Estimates, from a fitted model

For each compound: ML-estimated smallest direct gap [electron-volts]; ML-estimated thermal conductivity κ [W/(m K)]; ML-estimated formation enthalpy per atom [eV atom⁻¹]; ML-estimated shear modulus [GPa]
As5MoYZn3, 0.87, 2.2, -0.51, 44.2
aluminum cadmium indium selenide (AlCdInSe4), 2.47, 1.5, -0.83, 18.4
CsSmTe2, 2.36, 1.1, -1.62, 16.3
Ag2ZnSiSe4, 2.31, 0.43, -0.48, 17.4
strontium gallium sulfide (SrGa2S4), 4.16, 2.1, -1.39, 24.3
lithium niobium selenide (Li3NbSe4), 2.91, 2.2, -1.12, 6.9
Ga2Ge3S4Te9Tl14, 0.81, 0.33, -0.34, 10.0
NdAlSe3, 2.17, 0.9, -1.65, 28.5
cadmium copper oxide (Cd0.97Cu0.03O), 2.09, 6.2, -1.30, 46.7
iron indium oxide (Fe2InO4), 1.43, 7.2, -1.70, 52
B3CuO7Sn, 2.90, 6.1, -2.22, 91
Ba3OsGe2O9, 1.72, 1.9, -2.40, 37.4
Tl2Pt3S4, 1.50, 2.5, -0.39, 14.7
Rb2AgBiBr0.45I5.55 [Fm-3m], 2.01, 0.29, -0.93, 7.6
GeS0.1Se0.9, 1.24, 1.4, -0.28, 19.8
tin indium selenide (Sn0.92In0.08Se), 0.85, 0.8, -0.43, 18.3
TiSe2.94S0.06, 0.78, 1.7, -1.00, 22.5
lanthanum bismuth sulfide (La0.9Bi1.1S3), 1.31, 0.68, -1.30, 28.1
strontium neodymium thallium sulfide (SrNdTlS3), 2.86, 1.1, -1.89, 25.1
Ag2MgSn3Se8 [R-3m], 1.05, 0.74, -0.53, 18.1
RuSeS, 1.59, 12, -0.63, 114
Ta0.2Hf0.5N0.5O1.8 [P21/c], 3.47, 2.8, -2.52, 57
zinc gallium iron oxide (ZnGa1.5Fe0.5O4), 3.34, 5.9, -2.04, 75
Cs2AgBiBr5.9I0.1, 2.52, 0.34, -1.25, 8.9
titanium rhodium antimonide (TiRhSb), 2.27, 14, -0.88, 58
Yb2TeI6, 1.47, 0.8, -1.27, 8.3
Ba0.78Sr0.22TiO3 [P4mm], 3.68, 3.3, -3.45, 79
Rb2LiBiBr4.88Cl1.12, 3.55, 0.31, -1.50, 8.2
As2Cd4S, 0.67, 1.2, -0.28, 21.3
PbS2, 1.51, 1.5, -0.36, 24.9
cadmium thulium copper selenide (CdTmCuSe3), 2.02, 1.1, -1.14, 22.0
GeS0.88Se0.12, 1.55, 1.4, -0.34, 22.3